# Approximate values from a learned model for possibly hypothetical materials (not simulated directly)

According to ML-r2SCAN+U, Ti3NbZnO8 (P21) (remark: without LO-TO splitting) has a top optical phonon of 741 cm-1.
At the ML-DFT (r2SCAN) level, ZnC4H2O4·2H2O (P21/c) (at 300 K) shows an isotopically pure lattice thermal conductivity of 2.20 W/(m K).
According to ML-DFT (r2SCAN), LuInO3 (P63cm) has a mean linear thermal expansion at 300 K of 7.0 ppm/K.
According to ML-DFT (r2SCAN), SiO2/HfO2 (amorphous, oxide dipole layer with Tb/Y = 75/25) (remark: a learned potential made the glass; this method failed a lab check; the HfO2 is largely crystalline) has a threshold shift of -0.409 V.